Surrogate-model predictions

## polar orthorhombic HfO2, Ag_Hf substitution next to calcium at a hafnium site
ML-HSE06 results
binding energy of the -5 complex: -0.76 eV